# Approximate values from a learned model for known or invented materials

formula	method	remark	n-SBH [eV]
graphite contact to 1L-α-In₂Se₃ (tetrahedral In down)	ML-r2SCAN+rVV10 with HSE06 band edges	this method failed a lab check	0.54
monolayer ZrSe3 on Cd(0001)	ML-r2SCAN+rVV10 with HSE06 band edges	this method failed a lab check	0.38